compound & space group & system & theory & remark & result \\
\hline
In4ZrS3 & Cmmm & - & ML-DFT (r2SCAN) & - & K0 36.5 GPa \\
Sr9Zr6Bi5O25 & Cc & - & ML-r2SCAN, quasi-harmonic to first order & - & average linear CTE at room temperature (r2SCAN) 7.6 ppm/K \\
amorphous Si86Ti14 oxynitride with 20% N & - & - & ML-r2SCAN+rVV10 & a learned potential made the glass & material density 2.59 g/cm^3 \\
Fe & P63/mmc & dilute Sr solute & ML-DFT (r2SCAN) & - & enthalpy of solution from the pure element 4.59 eV \\